Estimated by a model fitted to DFT

Task: estimate the surrogate DFT-HSE06 result for Cd on Hf's site next to W on Hf's site in HfO2 (Pca21) (remark: shallow levels aren't counted).
Answer: transition level ε(1-/2-) measured down from the CBM 2.2 eV